# Neural-network predictions for materials that may not exist

gallium oxide Ga2O3 [P6_3/mmc, hexagonal], Zn on the Ga site / ML-r²SCAN with HSE06 band edges (remark: further charges may be stable) / ε(1-/0) − Ev: 1.36 eV
BiScS3 [R3m], Bi vacancy / ML-HSE06 (remark: further charges may be stable) / ε(1-/0) − Ev: 0.23 eV
AgHgSeBr [Pmma], interstitial Br / ML-HSE06 (remark: further charges may be stable) / ε(1-/0) − Ev: 0.90 eV
MoNi3N4 [Cm], O on N's site / ML-HSE06 (remark: further charges may be stable) / ε(1-/0) − Ev: 1.75 eV
RbOH·H2O [Cmc2_1, orthorhombic], N on the O site / ML-r²SCAN with HSE06 band edges (remark: further charges may be stable) / ε(1-/0) − Ev: 2.36 eV
rubidium copper vanadium oxide RbCu2VO4 [Ama2, orthorhombic], O self-interstitial / ML-r²SCAN with HSE06 band edges (remark: further charges may be stable) / ε(1-/0) − Ev: 1.38 eV
BeSiAs2 [I-42d, tetragonal], Li on the Be site / ML-DD-RSH-CAM (remark: further charges may be stable) / ε(1-/0) − Ev: 0.05 eV
magnesium cadmium zinc selenide MgCd2ZnSe4 [I-4, tetragonal], I on the Se site / ML-r²SCAN+rVV10 with HSE06 band edges (remark: further charges may be stable) / ε(1-/0) − Ev: 2.53 eV
strontium manganese sulfide SrMn3S4 [P3_121, trigonal], S vacancy / ML-r²SCAN with HSE06 band edges (remark: further charges may be stable) / ε(1-/0) − Ev: 2.78 eV
zirconium fluoride ZrF4 [I4/mmm, tetragonal], S on the F site / ML-r²SCAN with HSE06 band edges (remark: further charges may be stable) / ε(1-/0) − Ev: 4.79 eV
bismuth manganese sulfide Bi2MnS4 [Fd-3m, cubic], S-on-Bi antisite defect / ML-HSE06 (remark: further charges may be stable) / ε(1-/0) − Ev: 0.87 eV
BONH2 [Pna2_1, orthorhombic], H self-interstitial / ML-r²SCAN with HSE06 band edges (remark: further charges may be stable) / ε(1-/0) − Ev: 4.22 eV
Ba3Ca3Mo2O12 [P1], Nb on Mo's site / ML-r²SCAN with HSE06 band edges (remark: further charges may be stable) / ε(1-/0) − Ev: 1.09 eV
MgAl2SiN4 [I-42m, tetragonal], S on the N site / ML-DD-RSH-CAM (remark: further charges may be stable) / ε(1-/0) − Ev: 5.46 eV
CdGe2O5 [P-1, triclinic], Yb on the Ge site / ML-r²SCAN with HSE06 band edges (remark: further charges may be stable) / ε(1-/0) − Ev: 1.82 eV
GeIrSe [P2_1, monoclinic], Ge vacancy / ML-HSE06 (remark: further charges may be stable) / ε(1-/0) − Ev: 0.87 eV